## Na(110) on YAlO3(010) (orthorhombic perovskite structure)
ML-r2SCAN+rVV10 with HSE06 band edges results
n-type barrier height: 3.0 eV

## Cu3Au (111) coating on lithium phosphate (010) (lithiophosphate structure)
ML-r2SCAN+rVV10 with HSE06 band edges results
n-type barrier height: 4.6 eV